Estimates for ideal, clean interfaces

At the ML-predicted r2SCAN+rVV10 level, PdCoO<sub>2</sub> (01−12) covered by TiAl (101) (remark: this method has passed no lab check, and failed one on pairs that react) shows an ideal work of separation of 3.55 J/m2.

At the ML-predicted r2SCAN+rVV10 level, a film of V<sub>2</sub>GaC (0001) on Ho (10-10) shows an ideal work of separation of 3.39 J/m2.